Estimated by a model fitted to DFT

Q: What does ML-r2SCAN+rVV10 give for cubic HfO2(110) deposited on cubic BaF2(110)?
A: The separation work is 1.08 J/m^2.

Task: estimate the ML-r2SCAN+rVV10 result for monoclinic BiVO4(010) deposited on tetragonal ZrO2(001).
Answer: separation work 2.12 J/m^2